Estimates, from a fitted model

For each compound: ML-estimated Debye temperature [K]; ML-estimated Young's modulus [GPa]
ZnMnAgSe3: 192 45.0
Mg4HfSb2: 254 74
Re6.79V0.21Zr3: 268 200
Nb5Sn2Mo: 313 194
Fe2Si3Se3 (#146): 399 155
Ce2Sn: 187 62
Ca2CuGe3: 329 96
Ta1.2Ru0.8: 316 270
Mn2.0425Fe0.1075B2Ir5: 301 274
Ba0.66Sr0.34LaCoO4: 384 154
DyNi2Sn: 291 113
HfTiNbVHg: 247 136
Tb0.9Nd0.1Ni0.74Bi1.9: 187 81
AlAuSe2: 179 48.5
Pb3Ga2Ti6O18: 391 139
KNi2As2: 213 49.5
Li7Ga13: 316 66
TmCuO2: 325 112
MnSi2S: 477 137
Pr0.75Sm0.25Ni0.79Bi1.98 (P4/nmm): 185 79
TaCoP: 424 322
In41Pt8: 187 72
Nb2.85Ta0.15Sb: 340 229
HoTlTe2: 157 50